Surrogate-model predictions

| Compound | Space group | Case | Method | Remark | Result |
|---|---|---|---|---|---|
| o-hafnium(IV) oxide | #29 | Na–Al defect pair (Na_i–Al_Hf) | surrogate HSE | shallow levels aren't counted | (0/-) defect level above the top of the valence band 5.89 eV |
| m-zirconium(IV) oxide | - | Fe–vacancy defect pair (Fe_i–V_O) | surrogate HSE | shallow levels aren't counted | (2+/+) defect level below the bottom of the conduction band 1.63 eV |
| β-gallium sesquioxide | - | Ag–Ag defect pair (Ag_Ga–Ag_Ga) | surrogate HSE | - | binding energy of the complex for EF at midgap (isolated defects minus complex) -0.08 eV |
| 3C-SiC | F-43m | O on C's site next to S on C's site | ML-estimated HSE | - | binding energy of the complex for O_C⁰ + S_C²⁺ + e⁻ -> (O_C–S_C)⁺ (isolated defects minus complex) 1 eV |
| wurtzite aluminium nitride | #186 | Mo–La defect pair (Mo_Al–La_Al) | estimated HSE | shallow levels aren't counted | (+/0) defect level above the top of the valence band 3.36 eV |
| bixbyite diindium trioxide | #206 | W–Mo defect pair (W_In–Mo_In) | ML-predicted HSE | - | binding energy of the complex for Mo_In⁺ + W_In³⁺ -> (Mo_In–W_In)⁴⁺ (isolated defects minus complex) -0.9 eV |
| zincite (zinc monoxide) | - | Zn–Fe defect pair (Zn_i–Fe_Zn) | surrogate HSE | - | binding energy of the complex for neutral pair from neutral constituents (isolated defects minus complex) 0.76 eV |
| α-quartz silicon(IV) oxide | #154 | Cu–N defect pair (Cu_i–N_O) | ML-HSE | - | binding energy of the complex for neutral pair from neutral constituents (isolated defects minus complex) 4.74 eV |
| wurtzite gallium mononitride | - | F–Zr defect pair (F_i–Zr_Ga) | estimated HSE | shallow levels aren't counted | (+/0) defect level above the top of the valence band 0.24 eV |
| hafnium(IV) silicate (HfSiO4) | #141 | Mg–Ag defect pair (Mg_Si–Ag_Hf) | ML-estimated HSE | - | binding energy of the complex for Ag_Hf³⁻ + Mg_Si²⁻ -> (Ag_Hf–Mg_Si)⁵⁻ (isolated defects minus complex) -1.79 eV |
| zinc-blende cadmium(II) telluride | #216 | Ta_i diffusion, 1+ charge state | surrogate r²SCAN | - | migration barrier 0.99 eV |
| zinc-blende gallium monophosphide | - | C–Be defect pair (C_P–Be_Ga) | ML-estimated HSE | shallow levels aren't counted | (0/-) defect level above the top of the valence band 0.04 eV |
| diamond-cubic germanium | #227 | Hf–B defect pair (Hf_Ge–B_Ge) | estimated HSE | - | binding energy of the complex for EF at midgap (isolated defects minus complex) 0.26 eV |
| diamond cubic Si | Fd-3m | Pd on Si's site next to Se on Si's site | estimated HSE | - | binding energy of the complex for Pd_Si⁰ + Se_Si²⁺ -> (Pd_Si–Se_Si)²⁺ (isolated defects minus complex) 1.06 eV |
| hexagonal boron nitride | - | vacancy–N defect pair (V_B–N_B) | ML-predicted HSE | - | binding energy of the complex for N_B⁰ + V_B³⁻ -> (N_B–V_B)³⁻ (isolated defects minus complex) 0.94 eV |
| 2H-WSe2 | P63/mmc | Te on Se's site next to interstitial C | estimated HSE | - | binding energy of the complex for Te_Se⁰ + C_i⁻ -> (Te_Se–C_i)⁻ (isolated defects minus complex) 0.12 eV |
| beta-trisilicon tetranitride | #176 | C–C defect pair (C_N–C_N) | ML-estimated HSE | - | binding energy of the complex for EF at the CBM (isolated defects minus complex) -0.66 eV |
| ZB gallium monoarsenide | - | H–Zr defect pair (H_i–Zr_Ga) | ML-estimated HSE | shallow levels aren't counted | (2+/0) defect level above the top of the valence band 0.39 eV |
| cubic yttrium sesquioxide | #206 | Nb–Na defect pair (Nb_Y–Na_Y) | ML-estimated HSE | - | binding energy of the complex for Na_Y²⁻ + Nb_Y⁰ -> (Na_Y–Nb_Y)²⁻ (isolated defects minus complex) 0.15 eV |
| zinc-blende gallium(III) antimonide | #216 | Ru_i diffusion, 2+ charge state | ML-estimated HSE | - | migration barrier 1.03 eV |
| sinoite (disilicon dinitride oxide) | - | Ga–Cl defect pair (Ga_Si–Cl_O) | ML-HSE | - | binding energy of the complex for Cl_O⁺ + Ga_Si⁻ -> (Cl_O–Ga_Si)⁰ (isolated defects minus complex) 1.45 eV |
| cubic calcium difluoride | - | F–Cr defect pair (F_i–Cr_i) | ML-HSE | - | binding energy of the complex for neutral pair from neutral constituents (isolated defects minus complex) 5.15 eV |
| zinc-blende Si0.5Ge0.5 | #216 | Li–Al defect pair (Li_i–Al_Ge), chemically ordered alloy | ML-predicted HSE | - | binding energy of the complex for Al_Ge⁻ + Li_i⁺ -> (Al_Ge–Li_i)⁰ (isolated defects minus complex) 0.45 eV |
| bixbyite scandium sesquioxide | #206 | F_i diffusion, 1+ charge state | estimated r²SCAN | - | migration barrier 2.22 eV |
| θ-Al2O3 | C2/m | interstitial H next to interstitial Li | ML-predicted HSE | - | binding energy of the complex for H_i⁻ + Li_i⁺ -> (H_i–Li_i)⁰ (isolated defects minus complex) 0.98 eV |
| BeO | P63mc | P migration by the interstitial mechanism, wurtzite, charge +3 | ML-r²SCAN | - | migration barrier 2.38 eV |
| zinc-blende ZnSe | F-43m | As on Se's site next to Li on Zn's site | ML-estimated HSE | - | binding energy of the complex for As_Se⁺ + Li_Zn⁻ + h⁺ -> (As_Se–Li_Zn)⁺ (isolated defects minus complex) 0.74 eV |
| hexagonal La2O3 | P-3m1 | Li on La's site next to N on O's site | ML-predicted HSE | - | binding energy of the complex for neutral pair from neutral constituents (isolated defects minus complex) 2.74 eV |
| indium gallium zinc oxide (InGaZnO4) | #10 | Se–Al defect pair (Se_O–Al_In), chemically ordered alloy | ML-predicted HSE | - | binding energy of the complex for Al_In⁰ + Se_O⁴⁺ -> (Al_In–Se_O)⁴⁺ (isolated defects minus complex) 0.92 eV |
| HfZrO4 | Pc | Fe migration by the interstitial mechanism, ordered ferroelectric, charge 0 | ML-predicted HSE | - | migration barrier 1.55 eV |
| rutile titanium(IV) oxide | - | Be–Ta defect pair (Be_i–Ta_Ti) | ML-estimated HSE | shallow levels aren't counted | (3+/+) defect level above the top of the valence band 3.06 eV |
| rock-salt tantalum(IV) carbide | #225 | vacancy-assisted diffusion of substitutional Ga on Ta sites | estimated r²SCAN | - | migration barrier 4.8 eV |